Within ML-r2SCAN meta-GGA, C1 Re4 Ti4 (P4/mmm) is found to have a bulk modulus of 255 GPa.
Ag1 In1 Se3 Sr1 (C222<sub>1</sub>) was studied in ML-r2SCAN+rVV10, where its bulk modulus equals 44.6 GPa.
Within ML-r2SCAN meta-GGA, Ca8 Ge15 O40 Pt1 (Cm) is found to have a bulk modulus of 162 GPa.
VRuSe (P63/mmc) was studied in ML-r2SCAN meta-GGA, where its bulk modulus equals 122 GPa.
Cd1 Dy2 Ge1 Sb4 (I-4) was studied in ML-r2SCAN+rVV10, where its bulk modulus equals 56 GPa.
Within ML-r2SCAN+U, Mg37 O40 Os2 (P1) is found to have a bulk modulus of 166 GPa.
Within ML-r2SCAN meta-GGA, Ga3 In1 Li14 (Cmmm) is found to have a bulk modulus of 24.7 GPa.
Within ML-r2SCAN meta-GGA, Al7 B1 Be4 O16 (P-1) is found to have a bulk modulus of 232 GPa.
Within ML-r2SCAN+rVV10, C48 Ca8 Mn3 Y21 (P1) is found to have a bulk modulus of 102 GPa.
Ir2 Ni8 Rh1 (C2/m) was studied in ML-r2SCAN meta-GGA, where its bulk modulus equals 240 GPa.
Mg2Cr3VAu8 (R-3m) was studied in ML-r2SCAN meta-GGA, where its bulk modulus equals 123 GPa.
Mg2 O12 Te3 (R-3) was studied in ML-r2SCAN+U, where its bulk modulus equals 87 GPa.
Within ML-r2SCAN meta-GGA, Ni4 Y1 Zn1 (P-62m) is found to have a bulk modulus of 149 GPa.
Mg1 O5 Ru2 (C2/m) was studied in ML-r2SCAN meta-GGA, where its bulk modulus equals 130 GPa.
Within ML-r2SCAN meta-GGA, H1 Li4 Si2 (Cmmm) is found to have a bulk modulus of 43.8 GPa.
In3NbO7 (Cmcm) was studied in ML-r2SCAN meta-GGA, where its bulk modulus equals 174 GPa.
Y9Al2CoSi4 (Cmc21) was studied in ML-r2SCAN meta-GGA, where its bulk modulus equals 68 GPa.
Ba19 Bi3 In1 Ni3 O18 (R3m) was studied in ML-r2SCAN meta-GGA, where its bulk modulus equals 57 GPa.
Co6 In2 Si15 Y9 (P4mm) was studied in ML-r2SCAN meta-GGA, where its bulk modulus equals 111 GPa.
C<sub>2</sub>H<sub>9</sub>GaNO<sub>7</sub>Br<sub>2</sub> (P-1) was studied in ML-r2SCAN+U+rVV10, where its bulk modulus equals 22.9 GPa.
Within ML-r2SCAN meta-GGA, Ir1 Ti5 (Cmc2<sub>1</sub>) is found to have a bulk modulus of 141 GPa.
Within ML-r2SCAN meta-GGA, Fe1 Ge2 Tb2 (C2/m) is found to have a bulk modulus of 89 GPa.
CsTaSe3 (P312) was studied in ML-r2SCAN meta-GGA, where its bulk modulus equals 19.9 GPa.
Co3 Ga1 In2 (P4/mmm) was studied in ML-r2SCAN meta-GGA, where its bulk modulus equals 125 GPa.
LaZnAl (P63mc) was studied in ML-r2SCAN meta-GGA, where its bulk modulus equals 61 GPa.
Al3 Ga1 Mn1 Rh2 (R3m) was studied in ML-r2SCAN meta-GGA, where its bulk modulus equals 149 GPa.
Within ML-r2SCAN meta-GGA, Ag2 Au2 In1 Mg1 Sc2 (P-4m2) is found to have a bulk modulus of 100 GPa.
C1 Cr15 Ge4 Ni2 Th1 (R-3m) was studied in ML-r2SCAN meta-GGA, where its bulk modulus equals 115 GPa.
Within ML-r2SCAN meta-GGA, Li2 Mg1 O8 Si1 Sn2 (P4<sub>3</sub>2<sub>1</sub>2) is found to have a bulk modulus of 130 GPa.
Within ML-r2SCAN meta-GGA, Al2 Li1 Na2 O7 V1 (P-1) is found to have a bulk modulus of 65 GPa.
Cu11 Ir1 Pt2 Sc10 (P-6m2) was studied in ML-r2SCAN meta-GGA, where its bulk modulus equals 112 GPa.
Within ML-r2SCAN meta-GGA, Al1 Si6 Ti2 (P6<sub>2</sub>22) is found to have a bulk modulus of 140 GPa.